Properties predicted by machine learning for materials that may not exist (not simulated directly):

According to ML-r²SCAN, La2ScRhPd2Sn3 (space group Amm2, #38) has a plasma frequency of 2.74 eV.